Values estimated by a neural network.

HgPuH<sub>2</sub>Cl<sub>8</sub> [P-1]; ML-HSE06; predicted smallest direct band-gap energy E<sub>g</sub>,dir 2.7 eV
Ti4Cd3Ge2O15 [P21/c]; ML-GW (G₀W₀@r²SCAN); predicted smallest direct band-gap energy E<sub>g</sub>,dir 4.4 eV
ScHg4CI2Br [P63mc]; ML-HSE06; predicted smallest direct band-gap energy E<sub>g</sub>,dir 1.8 eV
BaThBi2 [R-3m]; ML-r²SCAN+rVV10; predicted smallest direct band-gap energy E<sub>g</sub>,dir 0.4 eV
FrPbBi [R3m]; ML-HSE06; predicted smallest direct band-gap energy E<sub>g</sub>,dir 0.8 eV
Cd<sub>7</sub>CoCr<sub>22</sub>S<sub>40</sub> [Cm]; ML-r²SCAN; predicted smallest direct band-gap energy E<sub>g</sub>,dir 0.6 eV
C<sub>9</sub>H<sub>4</sub>Ag<sub>2</sub>N<sub>2</sub>O<sub>3</sub> [C2/c]; ML-r²SCAN+rVV10; predicted smallest direct band-gap energy E<sub>g</sub>,dir 1.8 eV
Cs<sub>4</sub>Li<sub>2</sub>WNiAs<sub>4</sub> [I222]; ML-HSE06; predicted smallest direct band-gap energy E<sub>g</sub>,dir 1.2 eV
Rb<sub>3</sub>AlF<sub>6</sub> [Fm-3m]; ML-HSE06; predicted smallest direct band-gap energy E<sub>g</sub>,dir 8.5 eV
CaPbAlTaO<sub>6</sub> [R3]; ML-HSE06; predicted smallest direct band-gap energy E<sub>g</sub>,dir 4.6 eV
RbInMnTe<sub>3</sub> [Cmcm]; ML-r²SCAN+rVV10; predicted smallest direct band-gap energy E<sub>g</sub>,dir 1.2 eV
Sm<sub>4</sub>GaSbO<sub>9</sub> [Aea2]; ML-r²SCAN (remark: 4f levels left out); predicted smallest direct band-gap energy E<sub>g</sub>,dir 3.7 eV
Mn3SnO8 [Immm]; ML-HSE06; predicted smallest direct band-gap energy E<sub>g</sub>,dir 2.2 eV
Ba<sub>3</sub>SnS<sub>4</sub> [Pmm2]; ML-r²SCAN+rVV10; predicted smallest direct band-gap energy E<sub>g</sub>,dir 1.0 eV
Y<sub>3</sub>InN<sub>4</sub> [P2/m]; ML-r²SCAN; predicted smallest direct band-gap energy E<sub>g</sub>,dir 1.4 eV
ordered Ba<sub>0.5</sub>Sr<sub>0.5</sub>LuSeO<sub>5</sub> [P4/nmm]; ML-r²SCAN; predicted smallest direct band-gap energy E<sub>g</sub>,dir 2.5 eV